| Crystal | Space group | Functional | Vibrational free energy (600 K) [meV/atom] |
|---|---|---|---|
| CsCeCr$_2$O$_8$ | C2/m, monoclinic | ML-r2SCAN+U | -84 |
| MgTl6Te9S | Cmm2 | ML-r2SCAN+rVV10 | -280 |
| BaIn$_2$Te$_2$S$_2$ | Cccm, orthorhombic | ML-r2SCAN+rVV10 | -210 |
| NASICON-type AgSn$_2$(PO$_4$)$_3$ | - | ML-DFT (r2SCAN) | -20 |
| K$_2$S$_3$ | Cmc2$_1$, orthorhombic | ML-r2SCAN+rVV10 | -166 |
| Sr$_3$Li$_4$Ag$_2$S$_6$ | P4/mmm, tetragonal | ML-DFT (r2SCAN) | -140 |
| TiV6CoSi3 | Pbam | ML-r2SCAN+rVV10 | -79 |
| ordered Li$_2$Al$_{1.5}$Ga$_{0.5}$GeSe$_6$ | P-1, triclinic | ML-DFT (r2SCAN) | -151 |
| Ca10(PO4)6Se | P-3 | ML-DFT (r2SCAN) | -28 |
| CeMg$_{28}$O$_{29}$ | P2$_1$/m, monoclinic | ML-DFT (r2SCAN) | -16 |
| Fe$_3$O$_2$F$_4$ | Pm, monoclinic | ML-r2SCAN+U | -65 |
| CoBaF5 | C2/c | ML-r2SCAN+U | -118 |